These calculated values have been blurred a little, so none is exact

{"formula": "monoclinic HfO2", "sg": "P21/c", "case": "In on Hf's site next to Mg on Hf's site", "xc": "approximate HSE06", "depth of the -1/-3 level below the CBM [eV]": 4.61}